Calculated results with some random noise added

approximate HSE run on monoclinic HfO2 (space group P2_1/c, no. 14), Ti incorporated on the Hf sublattice next to In incorporated on the Hf sublattice (TiHf–InHf) (remark: the host may rearrange around In_Hf–Ti_Hf(+1); the host may rearrange around In_Hf(+1)) finished: binding energy (positive if they attract) (In_Hf(+1) + Ti_Hf(0) → In_Hf–Ti_Hf(+1)) = 0.46 eV
approximate HSE run on α-Al2O3 (space group R-3c), N on O's site next to a vacancy of O finished: binding energy (positive if they attract) (N_O(-1) + v_O(+2) → N_O–v_O(+1)) = 1.13 eV